monolayer MoTe2 on CoSi2(111) by ML-r2SCAN+rVV10 => work of separation without relaxation 0.42 J m⁻²